Machine-learning estimates, not calculations

cadmium telluride (CdTe), diffusion of interstitial vanadium, q = +2 | ML-predicted r2SCAN | migration barrier 1 eV
indium phosphide (InP), diffusion of interstitial K, q = +1 | ML-r2SCAN | migration barrier 1.17 eV